# Approximate values from a learned model for real and hypothetical materials (not calculations)

Al$_{0.25}$In$_{0.75}$P/GaAs interface on a (001) Al$_{0.875}$Ga$_{0.125}$As substrate
functional: ML-HSE06 + SOC
remark: this method failed a lab check
band offset CBM(second layer) − CBM(first layer): -0.21 eV

In0.5Al0.5As/In0.3125Al0.625Ga0.0625As on GaAs(001)
functional: ML-HSE06 + SOC
remark: this method failed a lab check
band offset CBM(second layer) − CBM(first layer): 0.15 eV

In$_{0.5625}$Al$_{0.4375}$As$_{0.4375}$P$_{0.5625}$/Ga$_{0.8125}$In$_{0.1875}$Sb interface on a (110) InP substrate
functional: ML-HSE06 + SOC
remark: this method failed a lab check
band offset CBM(second layer) − CBM(first layer): 0.03 eV

In0.375Al0.625As0.6875Sb0.3125/Al0.875Ga0.125As0.125Sb0.875 on InP(001)
functional: ML-HSE06 + SOC
remark: this method failed a lab check
band offset CBM(second layer) − CBM(first layer): 0.13 eV

Ga$_{0.9375}$Al$_{0.0625}$As/In$_{0.9375}$Al$_{0.0625}$As$_{0.4375}$Sb$_{0.5625}$ interface on a (001) InAs substrate
functional: ML-HSE06 + SOC
remark: this method failed a lab check
band offset CBM(second layer) − CBM(first layer): 0.18 eV

GaAs0.375Sb0.625/Si0.75Ge0.25 on Si0.5Ge0.5(001)
functional: ML-HSE06 + SOC
remark: this method failed a lab check
band offset CBM(second layer) − CBM(first layer): -0.44 eV

In$_{0.25}$Ga$_{0.75}$As$_{0.25}$Sb$_{0.75}$/GaSb interface on a (001) In$_{0.25}$Al$_{0.75}$As substrate
functional: ML-HSE06 + SOC
remark: this method failed a lab check
band offset CBM(second layer) − CBM(first layer): 0.22 eV

Zn0.5Cd0.5Se/GaAs0.5Sb0.5 on InP(001)
functional: ML-HSE06 + SOC
remark: this method failed a lab check
band offset CBM(second layer) − CBM(first layer): 0.25 eV

Ga$_{0.0625}$In$_{0.9375}$As/Si$_{0.40625}$Ge$_{0.5}$Sn$_{0.09375}$ interface on a (001) InP substrate
functional: ML-HSE06 + SOC
remark: this method failed a lab check
band offset CBM(second layer) − CBM(first layer): 0.38 eV

Ga$_{0.4375}$In$_{0.5625}$As/Al$_{0.3125}$Ga$_{0.6875}$As$_{0.375}$Sb$_{0.625}$ interface on a (001) GaSb substrate
functional: ML-HSE06 + SOC
remark: this method failed a lab check
band offset CBM(second layer) − CBM(first layer): 0.75 eV

Ga$_{0.625}$Al$_{0.375}$As/In$_{0.1875}$Al$_{0.3125}$Ga$_{0.5}$As interface on a (001) In$_{0.125}$Al$_{0.875}$As substrate
functional: ML-HSE06 + SOC
remark: this method failed a lab check
band offset CBM(second layer) − CBM(first layer): -0.16 eV

Ge/In0.4375Ga0.5625As0.8125P0.125Sb0.0625 on GaAs(001)
functional: ML-HSE06 + SOC
remark: this method failed a lab check
band offset CBM(second layer) − CBM(first layer): -0.25 eV